Machine-learning estimates (not first-principles results)

We ran ML-r2SCAN on PtRh$_{6}$Fe (space group P4/mmm, #123) and found that its intrinsic resistivity at 300 K is 17.0 micro-ohm cm. We ran ML-r2SCAN on PbZnNb$_{4}$Hf$_{4}$C$_{4}$ (space group P6$_{3}$/mmc, #194) and found that its intrinsic resistivity at 300 K is 38.2 micro-ohm cm. When Pb$_{2}$PdCu$_{7}$Y$_{6}$Sm$_{2}$ (space group Fmm2, #42) is calculated with ML-PBEsol+SOC, the intrinsic resistivity at 300 K is 87 micro-ohm cm. When Ga$_{2}$V$_{8}$P (space group C2/m, #12) is calculated with ML-r2SCAN, the intrinsic resistivity at 300 K is 130 micro-ohm cm. When Mg$_{10}$NiPr$_{3}$ (space group Amm2, #38) is calculated with ML-r2SCAN, the intrinsic resistivity at 300 K is 74 micro-ohm cm. We ran ML-PBEsol+SOC on TlPt$_{5}$As (space group P4/mmm, #123) and found that its intrinsic resistivity at 300 K is 24.9 micro-ohm cm. We ran ML-r2SCAN on GaNi$_{2}$Ta$_{2}$ (space group Cmmm, #65) and found that its intrinsic resistivity at 300 K is 29.2 micro-ohm cm. We ran ML-r2SCAN on SnTi$_{2}$HfC (space group P4/mmm, #123) and found that its intrinsic resistivity at 300 K is 60 micro-ohm cm. When GaMg (space group I4$_{1}$/a, #88) is calculated with ML-r2SCAN, the intrinsic resistivity at 300 K is 25.1 micro-ohm cm. When PdCuY (space group Cmcm, #63) is calculated with ML-r2SCAN, the intrinsic resistivity at 300 K is 19.0 micro-ohm cm. We ran ML-r2SCAN on LuB$_{3}$ (space group Cmmm, #65) and found that its intrinsic resistivity at 300 K is 15.9 micro-ohm cm. When Pt2Y3 (space group P63/mmc) is calculated with ML-r2SCAN, the intrinsic resistivity at 300 K is 98 micro-ohm cm. We ran ML-r2SCAN on Al$_{4}$Be$_{16}$Rh$_{3}$Ru (space group P3m1, #156) and found that its intrinsic resistivity at 300 K is 19.7 micro-ohm cm. When Ni$_{2}$ThB$_{2}$C (space group I4/mmm, #139) is calculated with ML-PBEsol+SOC, the intrinsic resistivity at 300 K is 24.9 micro-ohm cm. When CuPtMn$_{2}$ (space group I-4m2, #119) is calculated with ML-PBEsol, the intrinsic resistivity at 300 K is 15.2 micro-ohm cm. When Mn$_{3}$Sc$_{8}$Si$_{10}$Ge$_{3}$ (space group Pmmn, #59) is calculated with ML-r2SCAN, the intrinsic resistivity at 300 K is 82 micro-ohm cm. We ran ML-r2SCAN on Ti$_{2}$KCO$_{2}$ (space group P6$_{3}$/mmc, #194) and found that its intrinsic resistivity at 300 K is 39.8 micro-ohm cm. When NiIrB (space group Pbam, #55) is calculated with ML-r2SCAN, the intrinsic resistivity at 300 K is 27.3 micro-ohm cm. We ran ML-r2SCAN on Al$_{3}$Zr$_{5}$N (space group P6$_{3}$/mcm, #193) and found that its intrinsic resistivity at 300 K is 118 micro-ohm cm. We ran ML-r2SCAN on KBa5I4 (space group I4/m) and found that its intrinsic resistivity at 300 K is 64 micro-ohm cm. We ran ML-r2SCAN on Rh$_{8}$SnZnSc$_{4}$Y$_{2}$ (space group P-1, #2) and found that its intrinsic resistivity at 300 K is 10.8 micro-ohm cm. When Ag$_{4}$Cu$_{9}$Ta$_{7}$S$_{17}$ (space group P2$_{1}$/m, #11) is calculated with ML-r2SCAN, the intrinsic resistivity at 300 K is 109 micro-ohm cm. We ran ML-r2SCAN on Zr$_{2}$Hf$_{2}$RbN$_{5}$ (space group R-3m, #166) and found that its intrinsic resistivity at 300 K is 34.1 micro-ohm cm. When CuRhMg$_{4}$ (space group I422, #97) is calculated with ML-PBEsol+SOC, the intrinsic resistivity at 300 K is 14.6 micro-ohm cm.